Surrogate-model predictions

monoclinic MoO2(010) on top of antifluorite Be2C(111) by estimated r2SCAN+rVV10 (remark: this method failed a lab check: work of separation) -> work of separation 1.4 J/m2
rhombohedral ZnGeO3(0001) on top of tetragonal PbTiO3(100) by estimated r2SCAN+rVV10 -> work of separation 1.29 J/m2
hexagonal WC(10-10) on top of hcp Lu(10-11) by estimated r2SCAN+rVV10 -> work of separation 4.33 J/m2
Cu3Au(111) on B-ended VB2(0001) by estimated r2SCAN+rVV10 (remark: this method has passed no lab check, and failed one on pairs that react) -> work of separation 3.17 J/m2
rhombohedral Pt3Te4(0001) on top of hexagonal YGa2(0001) by estimated r2SCAN+rVV10 -> work of separation 2.69 J/m2
tetragonal W2B(101) on top of orthorhombic YGe3(010) by estimated r2SCAN+rVV10 -> work of separation 4.14 J/m2
Li(110) on TiSi-ended Ti5Si3(10−11) by estimated r2SCAN+rVV10 (remark: this method has passed no lab check, and failed one on pairs that react) -> work of separation 1.94 J/m2
body-centered tetragonal In(101) on top of monoclinic BaBiO3(10-1) by estimated r2SCAN+rVV10 (remark: this method failed a lab check: work of separation) -> work of separation 1.6 J/m2
tetragonal Sn(101) on top of trigonal Ni2In3(0001) by estimated r2SCAN+rVV10 -> work of separation 1.54 J/m2
C15 LuIr2(111) on top of ZrSi2-type HfGe2(010) by estimated r2SCAN+rVV10 -> work of separation 3.94 J/m2
tetragonal CuAl2(110) on top of hexagonal Re(0001) by estimated r2SCAN+rVV10 -> work of separation 4.46 J/m2
fcc Au(100) on top of cubic antiperovskite Ca3PN(100) by estimated r2SCAN+rVV10 (remark: this method failed a lab check: work of separation) -> work of separation 1.85 J/m2
orthorhombic RuB2(001) on top of fcc Ag(100) by estimated r2SCAN+rVV10 -> work of separation 2.63 J/m2
tetragonal LaCuOS(001) on top of cubic GaP(111)B by estimated r2SCAN+rVV10 -> work of separation 1.89 J/m2
rock-salt NdTe(100) on top of cubic MgPd(110) by estimated r2SCAN+rVV10 -> work of separation 1.32 J/m2
rhombohedral GaF3(01-12) on top of tetragonal RuIn3(001) by estimated r2SCAN+rVV10 -> work of separation 0.93 J/m2
α-Pt2Si(112) on top of orthorhombic Pd7Se4(110) by estimated r2SCAN+rVV10 -> work of separation 2.54 J/m2
cubic ZrB12(100) on top of orthorhombic Ti6Ge5(010) by estimated r2SCAN+rVV10 -> work of separation 3.21 J/m2
I-42d CuGaSe2(110) on F-43m NdPdBi(110) by estimated r2SCAN+rVV10 -> work of separation 1 J/m2
orthorhombic SiS2(010) on top of orthorhombic CuSbS2(001) by estimated r2SCAN+rVV10 -> work of separation 0.27 J/m2
tetragonal Cr5B3(101) on top of C15 YPt2(100) by estimated r2SCAN+rVV10 -> work of separation 3.99 J/m2
rhombohedral GeSb2Te4(0001) on top of cubic RbI(100) by estimated r2SCAN+rVV10 -> work of separation 0.21 J/m2
MAX-phase Ti2AlN(10-10) on top of tetragonal Rb2HgO2(110) by estimated r2SCAN+rVV10 (remark: this method failed a lab check: work of separation) -> work of separation 1.56 J/m2
hexagonal Zn(0001) on top of rock-salt LaBi(100) by estimated r2SCAN+rVV10 -> work of separation 1.09 J/m2
Fm-3m Ag(100) on I-42d MgGeP2(110) by estimated r2SCAN+rVV10 (remark: this method failed a lab check: work of separation) -> work of separation 1.34 J/m2
R-3m RbHoO2(0001) on P63/mmc K3Sb(0001) by estimated r2SCAN+rVV10 -> work of separation 0.58 J/m2
orthorhombic TiSi(001) on top of cubic Ca3SnO(100) by estimated r2SCAN+rVV10 (remark: this method failed a lab check: work of separation) -> work of separation 1.27 J/m2
tetragonal Zr2Ni(101) on top of hexagonal PbI2(0001) by estimated r2SCAN+rVV10 (remark: this method failed a lab check: work of separation) -> work of separation 1.01 J/m2
Sr(001) on Ti2N(101) by estimated r2SCAN+rVV10 (remark: this method has passed no lab check, and failed one on pairs that react) -> work of separation 1.42 J/m2
tetragonal PbClF(001) on top of phase III KNO3(11-20) by estimated r2SCAN+rVV10 -> work of separation 0.3 J/m2
fcc Pd(111) on top of cubic Mo3Ga(110) by estimated r2SCAN+rVV10 -> work of separation 4.74 J/m2
P63/mmc CuScO2(10-10) on P63/mmc InGaO3(0001) by estimated r2SCAN+rVV10 -> work of separation 1.79 J/m2